Learned estimates of DFT results for materials that may not exist

ML-r2SCAN+rVV10 with HSE06 band edges predicts that monolayer arsenene on Cu3Au(111) (remark: this method failed a lab check) has an n-SBH of 0.7 eV.

ML-r²SCAN gives the Zr impurity in Au at T = 600 K a free energy of solute segregation to grain boundaries of -0.2 eV.